Estimates, from a fitted model

# ML-estimated shear modulus G [GPa]
Rb2Hg7Mo3 16.4
IrSc2 28.8
Cu2Ga0.18Ge0.82Se3 22.9
Sr2Gd5Sc4TaO18 82
CeCo12Au6 57
BaGd2TcB2O9 50
BaCdF4 24.9
PdGa2 26.5
FeAgGe 39.1
P2Si2O 32.5
ordered Li0.25Rb0.75F 14.2
CsLi2 2.43
Fe2.925Cu0.077Ni0.0041Mg0.069Lu1.9Si3O12 62
GaHSe2 18.3
Zn2Si 51
NaGd3Fe4Ge2O15 49.1
Cs2MgF4 16.4
Eu3Tb2 10.9
Ga0.75Pd3.25 55
Pr0.98Sr0.02 14.1
ScMnSb 45.4
BaCd2 13.4
ZrSb3 41.0
Pt2SeO6 52